1. melt-quenched amorphous GeTeS (atomic ratio Ge:Te:S = 7:71:22): ML-r2SCAN with HSE06's shift (remark: a learned potential made the glass; this method failed a lab check) estimated Tauc band gap 0.6 eV